Predictions of a model fitted to DFT for real and hypothetical materials.

crystal & functional & remark & electron barrier [eV] \\
\hline
Pm-3m ThTe(110) on P-3m1 Nd2O3(0001) & ML-r²SCAN+rVV10 with HSE06 band edges & this method failed a lab check; 4f levels left out & 0.87 \\
P6$_{3}$/mcm Ta$_{5}$N$_{6}$(10$\bar{1}$0) contact on I4$_{1}$/a barium molybdate (001) & ML-r²SCAN+rVV10 with HSE06 band edges & this method failed a lab check & 0.76 \\
R$\bar{3}$m PdCoO$_{2}$(01$\bar{1}$2) contact on Fddd silver sulfate (011), lattice match 2 & ML-r²SCAN+rVV10 with HSE06 band edges & this method failed a lab check & 1.32 \\
P6$_{3}$/mmc chromium aluminum carbide (0001) contact on Fd$\bar{3}$m zinc chromite (110) & ML-r²SCAN+rVV10 with HSE06 band edges & this method failed a lab check & 2.08 \\
P$\bar{3}$m1 platinum diselenide (0001) contact on Fm$\bar{3}$m cadmium oxide (100) & ML-r²SCAN+rVV10 with HSE06 band edges & this method failed a lab check & -0.11 \\
P6/mmm YGa$_{2}$(10$\bar{1}$1) contact on Fm$\bar{3}$m lead fluoride (111) & ML-r²SCAN+rVV10 with HSE06 band edges & this method failed a lab check & 1.55 \\
Fm$\bar{3}$m lead(100) contact on P$\bar{3}$1m cadmium metaarsenate (10$\bar{1}$2) & ML-r²SCAN+rVV10 with HSE06 band edges & this method failed a lab check & 0.36 \\
Cmcm CaAg(111) contact on P$\bar{3}$m1 Ag$_{2}$BaS$_{2}$(0001) & ML-r²SCAN+rVV10 with HSE06 band edges & this method failed a lab check & 0.05 \\
P$\bar{3}$m1 platinum ditelluride (0001) contact on I$\bar{4}$2d cadmium tin arsenide (110) & ML-r²SCAN+rVV10 with HSE06 band edges & this method failed a lab check & -0.27 \\
Im-3m Ta(100) on P4/nmm CaHI(001) & ML-r²SCAN+rVV10 with HSE06 band edges & this method failed a lab check & 0.49 \\
Cmcm YGe(001) contact on Fm$\bar{3}$m rubidium hexachlorostannate (111) & ML-r²SCAN+rVV10 with HSE06 band edges & this method failed a lab check & -0.08 \\
Pnma titanium monoboride (101) contact on Fddd silver sulfate (111), lattice match 4 & ML-r²SCAN+rVV10 with HSE06 band edges & this method failed a lab check & 0.38 \\
Pa$\bar{3}$ palladium diarsenide (110) contact on R$\bar{3}$c alumina(01$\bar{1}$2), lattice match 2 & ML-r²SCAN+rVV10 with HSE06 band edges & this method failed a lab check & 4.25 \\
Fd-3m LaNi2(111) on P63/mmc BN(0001) & ML-r²SCAN+rVV10 with HSE06 band edges & this method failed a lab check & 1.45 \\
Fm$\bar{3}$m platinum(110) contact on R3m molybdenum disulfide (0001) & ML-r²SCAN+rVV10 with HSE06 band edges & this method failed a lab check & 0.68 \\
P6$_{3}$/mmc cobalt(10$\bar{1}$1) contact on P$\bar{3}$m1 GST(0001) & ML-r²SCAN+rVV10 with HSE06 band edges & this method failed a lab check & -0.02 \\
Pnma Co2Si(100) on Fd-3m Ge(100) & ML-r²SCAN+rVV10 with HSE06 band edges & this method failed a lab check & 0.62 \\
P6/mmm magnesium diboride (10$\bar{1}$0) contact on R$\bar{3}$m cesium dichloroiodide (01$\bar{1}$2) & ML-r²SCAN+rVV10 with HSE06 band edges & this method failed a lab check & 1.79 \\
I4/mcm CuAl2(211) on I-42m Cu2CdSnS4(103), fit 3 & ML-r²SCAN+rVV10 with HSE06 band edges & this method failed a lab check & 0.22 \\
Fm-3m Cu(100) on P41212 SiO2(100) & ML-r²SCAN+rVV10 with HSE06 band edges & this method failed a lab check & 3.59 \\
P-3m1 PtSe2(0001) on P63/mmc MoSe2(0001) & ML-r²SCAN+rVV10 with HSE06 band edges & this method failed a lab check & 0.85 \\
Fm$\bar{3}$m gold(110) contact on Cmcm Sr$_{3}$Sn$_{2}$O$_{7}$(100) & ML-r²SCAN+rVV10 with HSE06 band edges & this method failed a lab check & 1.45 \\
P$\bar{6}$2m tantalum nitride (10$\bar{1}$1) contact on Pnma dicalcium germanide (001), lattice match 2 & ML-r²SCAN+rVV10 with HSE06 band edges & this method failed a lab check & 0.60 \\
Pm$\bar{3}$m PrHg(110) contact on C2/m gallium telluride (20$\bar{1}$) & ML-r²SCAN+rVV10 with HSE06 band edges & this method failed a lab check; 4f levels left out & 0.63 \\